To the reader: each result here is what a machine-learned model estimates the named functional would give, not a calculation or measurement. Some random noise has been added.

The entry for the K(110)-on-Si-ended X1 oxyorthosilicate-type La2SiO5(010) interface carrying 4.8e14 P atoms per square centimetre (remark: this method failed a lab check: a work of adhesion's change between two substrates) records the surrogate r2SCAN+rVV10 impurity-modified work of separation as 0.55 J/m2.
Q: What is the surrogate r2SCAN+rVV10 relaxed interfacial work of separation for the Cu3Au(111)/rutile-type IrO2(110) interface after the addition of a sheet density of 5.8e14 S atoms per cm² (remark: this method has passed no lab check, and failed one on pairs that react)? A: about 1.1 J/m2.
Density functional theory with surrogate r2SCAN puts the work of separation for the interface between Al3Sc(111) and rock salt-type HfC(001) containing Cr impurities at 9.3e14 cm⁻² (remark: not checked against measurements) at about 3.2 J/m2.
The surrogate r2SCAN+rVV10 value of the separation energy per unit area (after relaxation, impurity kept on the side that minimizes the energy) for an overlayer of Na(110) on TiO2-ended cubic perovskite-type SrTiO3(001) with S at 1.56 monolayer coverage at the buried interface (remark: this method failed a lab check: a work of adhesion's change between two substrates) is 0.7 J/m².
Within the surrogate r2SCAN approximation, the work of separation after relaxation for the W(110)/SrO-ended SrTiO3(001) (cubic perovskite structure) interface with 1.2e15 atoms/cm² of Mn (remark: not checked against measurements) takes the value about 1.5 J/m2.
What does surrogate r2SCAN give for the relaxed separation work of the Rh(111)/cubic perovskite-type KTaO3(110) interface after the addition of 10.4 atoms of F per square nanometre (remark: not checked against measurements)? about 1.4 J/m2.
